Learned estimates of DFT results for materials that may not exist.

Crystal & Symmetry & System & Method & Remark & Result \\
\hline
BSe & C2/m & interstitial H & an ML model of the study of a defect (r2SCAN+rVV10, against HSE06's band edges) & further charges may be stable & defect's formation energy in mid-gap, under the growth that favours it 2.3 eV \\
MgBeAl2SeS3 & R3 & Be vacancy, in the growth that favours it most & ML-r2SCAN with HSE06 band edges & further charges may be stable & formation energy with Fermi level in mid gap 1.1 eV \\
hexagonal Al$_3$InS$_4$ & #194 & In vacancy, under the most favorable growth conditions for the defect & ML-r2SCAN+rVV10 with HSE06 band edges & further charges may be stable & formation energy with Fermi level in mid gap 0.7 eV \\
LaZnAsO & P4/nmm & Cr on As's site, in the growth that favours it most & ML-r2SCAN with HSE06 band edges & further charges may be stable & formation energy with Fermi level in mid gap 1.3 eV \\